Machine-learning estimates, not calculations

compound, method, remark, work of separation W_sep [J/m²]
HfZrO4(001) [P2_1] [ferroelectric hafnia (100)]/Ba2HfS4(001) [I4/mmm] interface, ML-estimated r2SCAN+rVV10, -, 0.98
P-6m2 WC(10-10) on P4/mmm TaRu(101), ML-estimated r2SCAN+rVV10, -, 5.24
TiN(100) [Fm-3m]/DyNiSb(100) [F-43m] interface, ML-estimated r2SCAN+rVV10, this method failed a lab check: work of separation, 1.65
Be(0001)/Ta2Si(112) (CuAl2 structure) stack, ML-estimated r2SCAN+rVV10, "this method has passed no lab check, and failed one on pairs that react", 3.35
VRh3(100) [Pm-3m]/K3AuO(100) [Pm-3m] interface, ML-estimated r2SCAN+rVV10, this method failed a lab check: work of separation, 1.22
Ni3P(110) [I-4]/CdZnTe2(001) [P-4m2] [zincblende (100)] interface, ML-estimated r2SCAN+rVV10, this method failed a lab check: work of separation, 1.11
Be(0001)/WO3(001) (monoclinic tungsten trioxide structure) stack, ML-estimated r2SCAN+rVV10, this method failed a lab check: a work of adhesion's change between two substrates, 1.53
Pd(111)/PbF2(111) (fluorite structure) stack, ML-estimated r2SCAN+rVV10, this method failed a lab check: a work of adhesion's change between two substrates, 0.9